Estimates from a network trained on simulations for real and hypothetical materials

Calculations on tetragonal NiRh4CuGa2 (P4/mmm) with ML-r2SCAN yield a cohesive energy per atom with spin-orbit coupling (SOC) of 4.77 eV per atom.
Calculations on rhombohedral Co2Sn3Te3 (R-3) with ML-r2SCAN with spin–orbit coupling yield a valence-band spin-splitting coefficient α of 0.0000 eV Å.
Calculations on hexagonal BaFeWO6 (P-62m) with ML-r2SCAN+U shifted to the HSE06 gap yield an optical birefringence (λ → ∞) of 0.37.
With ML-r2SCAN, we obtain for orthorhombic lutetium orthoniobate (LuNbO4) (Cmmm) a predicted direct gap E_g^dir of 2.96 eV.
With ML-r2SCAN+rVV10 shifted to the HSE06 gap, we obtain for trigonal CsLaSnCl6 (P312) an optical absorption edge at 1 μm⁻¹ (direct transitions only) of 4.85 eV.
With ML-r2SCAN, we obtain for Cu3O (P21/m) an imaginary part of the dielectric constant at a wavelength of 633 nm of 12.5.
With ML-r2SCAN, we obtain for Co4GeS8 (F-43m) a C11 of 139 GPa.
With ML-r2SCAN+rVV10, we obtain for gallium lutetium hafnium tantalum oxide glass (Lu/(Ga+Lu+Hf+Ta) = 0.31, Hf/(Ga+Lu+Hf+Ta) = 0.2, Ta/(Ga+Lu+Hf+Ta) = 0.14) (remark: a learned potential made the glass) an average number of nearest neighbors per cation of 5.61.
With ML-r2SCAN+rVV10, we obtain for orthorhombic Ge2SeTe (Pmc21) a vibrational Helmholtz energy A_vib at 600 K of -218 meV per atom.
With ML-r2SCAN, we obtain for the (10-2) surface of ZnNbTe2 (P21/m) an isotropic surface stress f (tensile positive) of 0.64 N/m.
With ML-r2SCAN, we obtain for cubic CdSeCl (F-43m) a DOS effective mass m_d* of the conduction band of 0.69 m₀.
Calculations on orthorhombic Mg2Rh2Al (Immm) with ML-r2SCAN yield a bulk/shear modulus ratio of 2.50.
Calculations on tetragonal Mn9Al12V24Co2Si3 (P4/mmm) with ML-r2SCAN yield a Poisson ratio of 0.222.
Calculations on trigonal NaCdAu3(CN)6 (P312) with ML-r2SCAN yield a m_h* along c of 0.94 m₀.
Calculations on Sr2Eu2Bi3 (C2/m) with ML-r2SCAN+rVV10 yield an E of 40.8 GPa.
With ML-r2SCAN with HSE06 band edges, we obtain for O on As's site in GaAl3As4 (P-43m) (in the growth that favours it most) (remark: further charges may be stable) an E_f(q = -1, E_F = E_VBM) of 4.13 eV.
Calculations on TaMoN(001) grown on Cu2CdGeS4(010) with ML-r2SCAN+rVV10 yield a potential step due to the interface dipole of -1.86 eV.
Calculations on orthorhombic MoRuAs2 (Amm2) with ML-r2SCAN yield a C33 of 294 GPa.
With ML-r2SCAN, we obtain for hexagonal Zr4CuInC2 (P-6m2) a maximum spin moment within an atomic sphere of 0.12 μ_B.
Calculations on rhombohedral Ba3NiPtO6 (R-3c) (at 300 K) with ML-r2SCAN+U yield a frequency ω at which the normalized cumulative κ_L reaches 50% of 50.6 cm-1.
With ML-r2SCAN, we obtain for LaIrAl4 (P21/m) a maximum local magnetic moment of 0.138 μ_B.
With ML-r2SCAN+rVV10, we obtain for ThGe(100) grown on rhombohedral GeTe(11-20) a shortest distance across the interface of 2.52 Å.
Calculations on rhombohedral Sc3Mn3Cu2Te12Se3 (R3) with ML-r2SCAN+rVV10 yield a maximum ρλ over the transport axes of 76 ×10⁻¹⁶ Ω m².
Calculations on hexagonal CaMn2 (P63/mmc) with ML-r2SCAN yield a daylight transmission at 10 nm thickness of 37.4 %.